# Neural-network predictions for possibly hypothetical materials (not simulated directly)

ZrO2 with a BiNi overlayer, with 7 O/nm² at the interface by ML-DFT-r2SCAN (remark: a learned potential made the glass; this method failed a lab check) → effective work function 5.03 eV
HfSiO4 with a PbTa overlayer by ML-DFT-r2SCAN (remark: a learned potential made the glass; this method failed a lab check) → effective work function 4.41 eV
HfO2 with a Hf3Al overlayer by ML-DFT-r2SCAN (remark: a learned potential made the glass; this method failed a lab check) → effective work function 3.50 eV
HfSiO4 with a TlW overlayer, with 2 O/nm² at the interface by ML-DFT-r2SCAN (remark: a learned potential made the glass; this method failed a lab check) → effective work function 4.52 eV
HfO2 with a crystalline Ir3W overlayer, with 4.5 O/nm² at the interface by ML-DFT-r2SCAN (remark: a learned potential made the glass; this method failed a lab check) → effective work function 5.23 eV
Al2O3 with a largely disordered Zn3Rh overlayer, with 7 O/nm² at the interface by ML-DFT-r2SCAN (remark: a learned potential made the glass; this method failed a lab check) → effective work function 5.20 eV
TaMg on amorphous SiO2 by ML-DFT-r2SCAN (remark: a learned potential made the glass; this method failed a lab check) → effective work function 3.36 eV
HfSiO4 with a Ru3Ti overlayer by ML-DFT-r2SCAN (remark: a learned potential made the glass; this method failed a lab check) → effective work function 4.40 eV
Al2O3 with a crystalline Sc3Sb overlayer by ML-DFT-r2SCAN (remark: a learned potential made the glass; this method failed a lab check) → effective work function 3.35 eV
HfSn on amorphous HfO2 by ML-DFT-r2SCAN (remark: a learned potential made the glass; this method failed a lab check) → effective work function 3.62 eV
HfO2 with an OsZr overlayer by ML-DFT-r2SCAN (remark: a learned potential made the glass; this method failed a lab check) → effective work function 3.60 eV
crystalline Tc3Ta on amorphous ZrO2 by ML-DFT-r2SCAN (remark: a learned potential made the glass; this method failed a lab check) → effective work function 4.04 eV
Al2O3 with an Ir3Pt overlayer, with 4.5 O/nm² at the interface by ML-DFT-r2SCAN (remark: a learned potential made the glass; this method failed a lab check) → effective work function 6.06 eV
HfO2 with a Zr3Pt overlayer, with 7 O/nm² at the interface by ML-DFT-r2SCAN (remark: a learned potential made the glass; this method failed a lab check) → effective work function 3.54 eV
ZrO2 with a crystalline Zr3PdC4 overlayer by ML-DFT-r2SCAN (remark: a learned potential made the glass; this method failed a lab check) → effective work function 3.93 eV
Bi3Tl on amorphous HfSiO4 with 4.5 O/nm² between them by ML-DFT-r2SCAN (remark: a learned potential made the glass; this method failed a lab check) → effective work function 4.91 eV
HfO2 with a HfTl overlayer by ML-DFT-r2SCAN (remark: a learned potential made the glass; this method failed a lab check) → effective work function 3.60 eV
NbV on amorphous Al2O3 by ML-DFT-r2SCAN (remark: a learned potential made the glass; this method failed a lab check) → effective work function 3.81 eV
ZrO2 with a MgNi overlayer, with 7 O/nm² at the interface by ML-DFT-r2SCAN (remark: a learned potential made the glass; this method failed a lab check) → effective work function 3.79 eV
HfO2 with a MgNb overlayer, with 2 O/nm² at the interface by ML-DFT-r2SCAN (remark: a learned potential made the glass; this method failed a lab check) → effective work function 3.40 eV
ZrO2 with a crystalline Hf3W overlayer by ML-DFT-r2SCAN (remark: a learned potential made the glass; this method failed a lab check) → effective work function 3.58 eV
ZrO2 with a Be3Ir overlayer by ML-DFT-r2SCAN (remark: a learned potential made the glass; this method failed a lab check) → effective work function 3.75 eV
Al2O3 with a crystalline Ta3AlC4 overlayer by ML-DFT-r2SCAN (remark: a learned potential made the glass; this method failed a lab check) → effective work function 3.79 eV
HfSiO4 with a Ba3Ta overlayer by ML-DFT-r2SCAN (remark: a learned potential made the glass; this method failed a lab check) → effective work function 3.60 eV
ZrO2 with a crystalline MoCdC2 overlayer, with 2 O/nm² at the interface by ML-DFT-r2SCAN (remark: a learned potential made the glass; this method failed a lab check) → effective work function 3.95 eV
HfO2 with a crystalline NbZrC2 overlayer, with 7 O/nm² at the interface by ML-DFT-r2SCAN (remark: a learned potential made the glass; this method failed a lab check) → effective work function 3.81 eV
ZrO2 with an Al overlayer, with 2 O/nm² at the interface by ML-DFT-r2SCAN (remark: a learned potential made the glass; this method failed a lab check) → effective work function 3.61 eV
W3Tl on amorphous ZrO2 by ML-DFT-r2SCAN (remark: a learned potential made the glass; this method failed a lab check) → effective work function 4.16 eV
ZrO2 with a crystalline NbWC2 overlayer, with 4.5 O/nm² at the interface by ML-DFT-r2SCAN (remark: a learned potential made the glass; this method failed a lab check) → effective work function 4.02 eV
ZrO2 with a Ta3Y overlayer by ML-DFT-r2SCAN (remark: a learned potential made the glass; this method failed a lab check) → effective work function 3.61 eV
Al2O3 with a Mo3W overlayer by ML-DFT-r2SCAN (remark: a learned potential made the glass; this method failed a lab check) → effective work function 3.97 eV
ZrO2 with a W3V overlayer by ML-DFT-r2SCAN (remark: a learned potential made the glass; this method failed a lab check) → effective work function 4.01 eV